At the ML model of a dielectric-dependent hybrid + spin-orbit coupling level, the junction between Pb₀.₅Ca₀.₅ZrO₃ and Ba₀.₅Ca₀.₅Zr₀.₇₅Ge₀.₂₅O₃, pseudomorphic on Ba₀.₅Sr₀.₅Zr₀.₇₅Hf₀.₂₅O₃(001) (remark: this method failed a lab check) shows a conduction band offset E_c(Ba₀.₅Ca₀.₅Zr₀.₇₅Ge₀.₂₅O₃) − E_c(Ca₀.₅Pb₀.₅ZrO₃) of -0.05 eV.

According to ML-r²SCAN, ScCo in contact with Ga₂AsSb(001) has a specific interface energy γ_i of -0.02 J m⁻².

At the ML model of a learned potential level, amorphous 41Al₂O₃·33Ga₂O₃·26Y₂O₃ shows a mass density (ρ) of 4.04 g/cm3.

According to ML-r²SCAN, Mg₂Pd₄AlSn(112̄0) in R3̄m, No. 166 has a surface energy per unit area of 1.12 J m⁻².